These calculated values have been blurred a little, so none is exact

Within approximate HSE06, C_O–Va_O in ferroelectric orthorhombic HfO2 is found to have a (3+/2+) defect level above the top of the valence band of 2.29 eV. Within approximate HSE06, Va_As–Va_Ga in GaAs is found to have a (+/0) defect level above the top of the valence band of -0.13 eV. Al_Hf–Al_Zr in ordered Hf0.5Zr0.5O2 (#7) (ordered alloy) was studied in approximate HSE06 (remark: the host may rearrange around Al_Hf–Al_Zr(0)), where its (0/2-) defect level above the top of the valence band equals 1.61 eV. Al_Si–Va_O in HfSiO4 (#141) was studied in approximate HSE06, where its (2+/+) defect level above the top of the valence band equals 0.24 eV. Va_O–Va_Si in sinoite (Si2N2O) was studied in approximate HSE06 (remark: the host may rearrange around v_O–v_Si(+2); a lower state of v_O–v_Si(+2) may be missing), where its (2+/0) defect level above the top of the valence band equals 1.43 eV. C_B–Va_N in BN (#216) was studied in approximate HSE06 (remark: C_B–v_N can rearrange into a lower defect), where its (+/0) defect level above the top of the valence band equals 3.51 eV. The point defect Ga_Sb in GaSb was studied in approximate HSE06 (remark: Ga_Sb(-1) may not be converged), where its (-/2-) defect level above the top of the valence band equals 0.17 eV. Within approximate HSE06, Sb_Si–Te_Si in Si is found to have a (+/0) defect level above the top of the valence band of 1.09 eV. Within approximate HSE06, Be on Si's site next to Sc on Si's site in 4H-SiC (P63mc) (remark: Be_Si–Sc_Si(+1) can rearrange into a lower defect; Be_Si–Sc_Si can rearrange into a lower defect) is found to have a (+/0) defect level above the top of the valence band of 0.53 eV. Within approximate HSE06, C_Ga–H_i in GaN is found to have a (2+/0) defect level above the top of the valence band of 1.89 eV. Within approximate HSE06, Sb_Ge–H_i in rutile GeO2 (remark: at or just beyond a band edge in HSE06) is found to have a (2+/0) defect level above the top of the valence band of 3.35 eV. Cl_O–Ge_Ga in monoclinic Ga2O3 was studied in approximate HSE06, where its (2+/0) defect level above the top of the valence band equals 3.92 eV.